A fitted model's guesses for materials that may not exist (not simulated directly)

Within ML-HSE06 + spin-orbit coupling, an Al/GaAs₀.₆₈₇₅P₀.₃₁₂₅ heterostructure grown on GaAs(001) is found to have a predicted Eg(GaAs₀.₆₈₇₅P₀.₃₁₂₅) of 1.50 eV.
Within ML-r2SCAN+rVV10, Li2 Pb1 Sb2 Sr1 (P-3m1) (T = 300 K) is found to have a volumetric heat capacity at constant volume of 1.47 MJ/(m³ K).